Surrogate-model predictions

estimated r2SCAN+rVV10 gives orthorhombic PtGe(101) grown on hexagonal Ti(10-11) a separation work of 4.17 J/m^2.
estimated r2SCAN+rVV10 gives bcc Ra(110) grown on cubic RhSi(110) a separation work of 1.83 J/m^2.
estimated r2SCAN+rVV10 predicts that Ga(010) on Ti-ended Ti2SnC(0001) (211 MAX structure) (remark: this method has passed no lab check, and failed one on pairs that react) has an ideal work of separation (W_sep) of 3.58 J/m^2.
estimated r2SCAN+rVV10 gives tetragonal Sr4P2O(001) grown on rhombohedral Al2O3(11-23) a separation work of 2.04 J/m^2.
estimated r2SCAN+rVV10 gives cubic BaMoO3(110) grown on C15 NdPt2(100) a separation work of 2.06 J/m^2.
estimated r2SCAN+rVV10 gives tetragonal BaWO4(001) grown on PbFCl-type NdSF(001) a separation work of 0.99 J/m^2.
estimated r2SCAN+rVV10 gives cubic BaZrO3(100) grown on cubic YNiBi(100) a separation work of 1.49 J/m^2.
estimated r2SCAN+rVV10 predicts that C15 ScNi2(111) grown on TiSi2(001) [Fddd] has a separation work of 4.99 J/m^2.
estimated r2SCAN+rVV10 predicts that hexagonal Ho(10-10) grown on TiO2(100) [P4_2/mnm] (remark: this method failed a lab check: work of separation) has a separation work of 2.83 J/m^2.
estimated r2SCAN+rVV10 predicts that antifluorite Ir2P(111) grown on orthorhombic Pt2Ge3(001) has a separation work of 2.75 J/m^2.
estimated r2SCAN+rVV10 predicts that I4/mcm Mo5Ge3(110) on P213 PtAl(110) has a separation work of 3.84 J/m^2.
estimated r2SCAN+rVV10 gives tetragonal TaP(001) grown on cubic RbCaF3(100) (remark: this method failed a lab check: work of separation) a separation work of 1.05 J/m^2.
estimated r2SCAN+rVV10 gives Au(001) in contact with Bi2O3(−101) (remark: this method failed a lab check: a work of adhesion's change between two substrates) an ideal work of separation (W_sep) of 0.81 J/m^2.
estimated r2SCAN+rVV10 gives tetragonal MoSi2(101) grown on AlB2-type YSi2(10-11) a separation work of 2.09 J/m^2.
estimated r2SCAN+rVV10 gives monoclinic CuAl(11-2) grown on cubic ScNiBi(110) (remark: this method failed a lab check: work of separation) a separation work of 2.19 J/m^2.
estimated r2SCAN+rVV10 gives α-Pa(110) grown on cubic CuBr(110) (remark: this method failed a lab check: work of separation) a separation work of 2.13 J/m^2.
estimated r2SCAN+rVV10 predicts that P2/c ScNbO4(010) on Pm-3m Ca3SnO(110) has a separation work of 1.02 J/m^2.
estimated r2SCAN+rVV10 gives cubic TiRu(111) grown on rhombohedral CrCl3(0001) (remark: this method failed a lab check: work of separation) a separation work of 0.76 J/m^2.
estimated r2SCAN+rVV10 gives trigonal SiO2(10-11) grown on columbite MgNb2O6(010) a separation work of 2.3 J/m^2.
estimated r2SCAN+rVV10 predicts that rock-salt TbAs(100) grown on brownmillerite Ba2In2O5(100) (remark: this method failed a lab check: work of separation) has a separation work of 2.24 J/m^2.
estimated r2SCAN+rVV10 gives orthorhombic RuB2(110) grown on tetragonal Cr5B3(001) a separation work of 5.51 J/m^2.
estimated r2SCAN+rVV10 predicts that tetragonal Sn(100) grown on orthorhombic MgB7(010) (remark: this method failed a lab check: work of separation) has a separation work of 2.08 J/m^2.
estimated r2SCAN+rVV10 predicts that P63/mcm Ti5Si3(0001) on P-3m1 HfSe2(0001) (remark: this method failed a lab check: work of separation) has a separation work of 1.51 J/m^2.
estimated r2SCAN+rVV10 gives Pm-3n Mo3Ge(111) on Pnma PdGe(011) a separation work of 3.57 J/m^2.
estimated r2SCAN+rVV10 gives hexagonal NbSe2(0001) grown on zinc-blende AlSb(111)B (remark: this method failed a lab check: work of separation) a separation work of 0.5 J/m^2.
estimated r2SCAN+rVV10 predicts that P42/mnm MoO2(101) on Pnma PtSi(100) has a separation work of 2.04 J/m^2.
estimated r2SCAN+rVV10 predicts that Pm-3m NdHg(111) on P-3m1 MgCl2(0001) (remark: this method failed a lab check: work of separation) has a separation work of 0.23 J/m^2.
estimated r2SCAN+rVV10 gives Tl(0001) in contact with ThO2(110) (remark: this method failed a lab check: a work of adhesion's change between two substrates) an ideal work of separation (W_sep) of 0.63 J/m^2.
estimated r2SCAN+rVV10 gives fcc Al(111) grown on hexagonal AlB2(10-12) a separation work of 1.95 J/m^2.
estimated r2SCAN+rVV10 predicts that P63/mmc Be(10-11) on Pm-3m Cu3Au(110) has a separation work of 3.19 J/m^2.
estimated r2SCAN+rVV10 predicts that cubic LaPd3(110) grown on fcc Ni(111) has a separation work of 3.3 J/m^2.
estimated r2SCAN+rVV10 gives cubic Nb3Ge(110) grown on cubic VH2(111) a separation work of 3.28 J/m^2.